Estimates, from a fitted model

ML-estimated bandgap [electronvolts]
Mn0.74Zn0.26SiN2: 3.7
Sr2MnSe2Cu2O2: 1.7
GaBr3O9: 4.8
In2HgGe2S6: 2.1
anti-bixbyite Cd3N2: 0.46
Be0.46Cu0.54O: 2.3
Mg9.2Zn0.8Ge3S16: 3.3
Na5Ir2S5: 1.1
Na2BH4Cl0.7Br0.3O4: 6.1
Cd2SeO5: 3.5
Sr2As2Se5: 1.5
Sr0.85Ca0.15O [Fm-3m]: 5.6
BaZrAlTe4: 1.1
CrFeMn2O6: 1.3
Li0.4Zn0.5Ge1.5Al0.6N3: 3.8
Mg0.97Ca0.03S: 5.2
BaCa2Sb2: 1.7
CdV0.4Nb3.6S8: 0.20
Rb(GeSe2)2: 1.9
RbNiCl2.76S0.24: 2.6
La2Co0.9Mn0.1IrO6: 0.32
ZnAl0.6Cr0.4O2: 3.2
LaYPb3O6: 2.8
GaBiWO6: 3.2